Estimated by a model fitted to DFT

We ran estimated r2SCAN+rVV10 on Pm-3m CsCl(110) on P4/mmm K2PdCl4(001) and found that its interface separation energy is 0.3 J m-2.
We ran estimated r2SCAN+rVV10 on P4/mbm YB4(001) on P4132 Nb3Al2C(100) and found that its interface separation energy is 4.11 J m-2.
We ran estimated r2SCAN+rVV10 on Fd-3m PrPt2(100) on Pm-3m TiTc(111) and found that its interface separation energy is 4.04 J m-2.
When SmRh (100)/zinc-blende BN (110) is calculated with estimated r2SCAN+rVV10 (remark: this method failed a lab check: work of separation), the interface separation energy is 2.15 J m-2.
When Ti3InN (100)/YF3 (010) is calculated with estimated r2SCAN+rVV10 (remark: this method failed a lab check: work of separation), the interface separation energy is 0.64 J m-2.
When Zn (0001)/KBr (110) is calculated with estimated r2SCAN+rVV10 (remark: this method failed a lab check: a work of adhesion's change between two substrates), the work of interfacial separation per unit area is 0.33 J m-2.
When Pt6Si5 (001)/FePt (100) is calculated with estimated r2SCAN+rVV10, the interface separation energy is 4 J m-2.
We ran estimated r2SCAN+rVV10 on CoAl (110)/Pd16S7 (110) and found that its interface separation energy is 3 J m-2.
When GdSb (100)/Pd (100) is calculated with estimated r2SCAN+rVV10, the interface separation energy is 3.12 J m-2.
When Ag (001)/B-ended YB2 (0001) is calculated with estimated r2SCAN+rVV10 (remark: this method has passed no lab check, and failed one on pairs that react), the work of interfacial separation per unit area is 3.07 J m-2.
When Pm-3m PdCu3(100) on C2/m TaSb2(10-1) is calculated with estimated r2SCAN+rVV10, the interface separation energy is 2.03 J m-2.
When Al (110)/PrScO3 (101) is calculated with estimated r2SCAN+rVV10 (remark: this method failed a lab check: work of separation), the interface separation energy is 1.67 J m-2.
We ran estimated r2SCAN+rVV10 on B6As (01-12)/MnPS3 (001) and found that its interface separation energy is 1.07 J m-2.
We ran estimated r2SCAN+rVV10 on Co2FeAl (111)/NbSi2 (0001) and found that its interface separation energy is 4.36 J m-2.
We ran estimated r2SCAN+rVV10 on Fm-3m NaI(110) on R-3m AgScO2(01-12) and found that its interface separation energy is 0.38 J m-2.
When R-3c Ni3C(01-12) on I4/mcm Hf2Si(211) is calculated with estimated r2SCAN+rVV10, the interface separation energy is 4.39 J m-2.